Machine-learning estimates, not calculations

[ML-predicted r2SCAN+rVV10] hexagonal Sr(10-11) on top of trigonal La2O2Se(01-11) (remark: this method failed a lab check: work of separation): work of separation = 0.96 J/m²
[ML-predicted r2SCAN+rVV10] Pm-3m TiRu(100) on I4/mmm In(110): work of separation = 3.53 J/m²
[ML-predicted r2SCAN+rVV10] hexagonal CaAgAs(10-10) on top of rock-salt MgO(100): work of separation = 0.64 J/m²
[ML-predicted r2SCAN+rVV10] delafossite PtCoO2(01-12) on top of rhombohedral Ni3Se2(11-20): work of separation = 2.46 J/m²
[ML-predicted r2SCAN+rVV10] hexagonal Co(0001) on top of rhombohedral NiTiO3(0001) (remark: this method failed a lab check: work of separation): work of separation = 0.79 J/m²
[ML-predicted r2SCAN+rVV10] cubic NbN(100) on top of cubic AgSbF6(100) (remark: this method failed a lab check: work of separation): work of separation = 2.29 J/m²
[ML-predicted r2SCAN+rVV10] hexagonal Y5Ge3(10-10) on top of cubic LiZn(100): work of separation = 1.61 J/m²
[ML-predicted r2SCAN+rVV10] tetragonal MoSi2(110) on top of α-Ta(111): work of separation = 4.46 J/m²
[ML-predicted r2SCAN+rVV10] Hf(0001) in contact with NbB(010) (remark: this method has passed no lab check, and failed one on pairs that react): work of separation = 4.27 J/m²
[ML-predicted r2SCAN+rVV10] Immm K2PtS2(011) on Fd-3m Ge(100): work of separation = 0.45 J/m²
[ML-predicted r2SCAN+rVV10] P63/mmc Zr3Al3C5(0001) on P-3m1 BaMg2As2(10-11) (remark: this method failed a lab check: work of separation): work of separation = 1.02 J/m²
[ML-predicted r2SCAN+rVV10] L12 CuAu3(110) on top of tetragonal MnIr(110): work of separation = 3.6 J/m²
[ML-predicted r2SCAN+rVV10] Pm-3m YMg(100) on Fm-3m ZrC(100): work of separation = 2.16 J/m²
[ML-predicted r2SCAN+rVV10] C15 YRh2(110) on top of cubic GaN(110) (remark: this method failed a lab check: work of separation): work of separation = 2.81 J/m²
[ML-predicted r2SCAN+rVV10] rhombohedral PdCoO2(0001) on top of orthorhombic Ca2SiO4(100) (remark: this method failed a lab check: work of separation): work of separation = 1.33 J/m²
[ML-predicted r2SCAN+rVV10] Pd(111) on LaScO3(010) (orthorhombic perovskite structure) (remark: this method failed a lab check: a work of adhesion's change between two substrates): work of separation = 1.44 J/m²
[ML-predicted r2SCAN+rVV10] tetragonal BaTiO3(110) on top of orthorhombic ZrGeTe4(010): work of separation = 0.41 J/m²
[ML-predicted r2SCAN+rVV10] tetragonal MnO2(110) on top of orthorhombic KAuO2(010): work of separation = 0.55 J/m²
[ML-predicted r2SCAN+rVV10] P63/mmc Tm(0001) on Fm-3m Li3Sb(111) (remark: this method failed a lab check: work of separation): work of separation = 1.27 J/m²
[ML-predicted r2SCAN+rVV10] hexagonal Co(10-11) on top of monoclinic In2Ge2O7(010) (remark: this method failed a lab check: work of separation): work of separation = 1.84 J/m²
[ML-predicted r2SCAN+rVV10] P63/mmc Ta4AlC3(0001) on Fm-3m AcH2(110): work of separation = 1.45 J/m²
[ML-predicted r2SCAN+rVV10] monoclinic NdS2(010) on top of rhombohedral Ba2NF(10-14): work of separation = 1.19 J/m²
[ML-predicted r2SCAN+rVV10] hexagonal Ti2InN(10-10) on top of orthorhombic Pd2B(010): work of separation = 2.07 J/m²
[ML-predicted r2SCAN+rVV10] γ′-Cu3Al(100) on top of CsCl-type YbIn(111): work of separation = 2.41 J/m²
[ML-predicted r2SCAN+rVV10] P6/mmm YCo5(0001) on Pm-3m LaB6(111): work of separation = 2.91 J/m²
[ML-predicted r2SCAN+rVV10] tetragonal Ta2Si(112) on top of trigonal SnSe2(0001) (remark: this method failed a lab check: work of separation): work of separation = 2.99 J/m²
[ML-predicted r2SCAN+rVV10] CsCl-type LiTl(100) on top of cubic Rb2SnCl6(110) (remark: this method failed a lab check: work of separation): work of separation = 1.43 J/m²
[ML-predicted r2SCAN+rVV10] rhombohedral HgIn(10-14) on top of orthorhombic Ba3P4(010) (remark: this method failed a lab check: work of separation): work of separation = 1 J/m²
[ML-predicted r2SCAN+rVV10] P63/mmc Dy(0001) on Fm-3m HoTe(100): work of separation = 1.56 J/m²
[ML-predicted r2SCAN+rVV10] Pb(001) on Si-ended Ti3SiC2(0001) (312 MAX structure) (remark: this method has passed no lab check, and failed one on pairs that react): work of separation = 1.1 J/m²
[ML-predicted r2SCAN+rVV10] L12 CuAu3(100) on top of orthorhombic Ba2PdF6(100) (remark: this method failed a lab check: work of separation): work of separation = 0.77 J/m²
[ML-predicted r2SCAN+rVV10] Fm-3m NbN(100) on P63/mmc WB2(0001): work of separation = 3.47 J/m²